crystal	space group	system	functional	remark	result
amorphous nickel-lanthanum-phosphorus alloy (83 at.% Ni, 13 at.% La and 4 at.% P)	-	-	ML-r²SCAN	a learned potential made the glass	formation energy per atom -0.13 eV/atom
cubic Fe	Fm-3m	dilute-limit Ca incorporation	ML-r²SCAN	-	solution energy referenced to the solute's elemental chemical potential 3.40 eV
Re(0001) on ZrC(001) (rock salt structure)	-	-	ML-r2SCAN+rVV10	this method failed a lab check	reversible work per unit area to separate the interface into two free surfaces 3.39 J m⁻²
cubic ZnNiCr4S8	F-43m	(Ni_Zn + Zn_Ni) defect complex, charge: 0	ML-r²SCAN	-	antisite pair formation energy (nearby sites) 0.41 eV
a-HfSiO4 covered by Pb	-	-	ML-r²SCAN	a learned potential made the glass; this method failed a lab check	WF_eff 4.23 eV
VPt2 contact to CdS (10-10)	-	-	ML-r2SCAN with HSE06 band edges	this method failed a lab check	Schottky barrier height for electrons 0.25 eV
monoclinic TeO(OH)2	C2/c	-	ML-r2SCAN+U+rVV10	-	effective mass of electrons 1.15 m_e
tetragonal CdSn4(100)	I4/mmm	-	ML-r2SCAN+rVV10	-	work function 4.19 eV